Estimated by a model fitted to DFT

{"formula": "tetragonal AlInP2(001) [zincblende (100)] with a tetragonal PbTiO3(100) overlayer", "xc": "ML-estimated r2SCAN+rVV10", "work of separation W_sep [J m-2]": 1.19}
{"formula": "orthorhombic Ca3AsN(100) with a WC-type MoP(10-10) overlayer", "xc": "ML-estimated r2SCAN+rVV10", "remark": "this method failed a lab check: work of separation", "work of separation W_sep [J m-2]": 1.26}